Estimates, from a fitted model

For each compound: ML-estimated Young's modulus [GPa]; ML-estimated characteristic Debye temperature [K]
DyMoO4Cl 71 290
Ba0.5Pb0.5O [P4/nmm] 63 200
Mn2.92Sr0.08Pb0.91C 149 320
Er2Gd2Sc2Si6O21 177 530
Zr0.75Nb0.25C 443 720
ZrTa4P4C 293 430
ScNb6AuC4 253 420
CrSn 115 320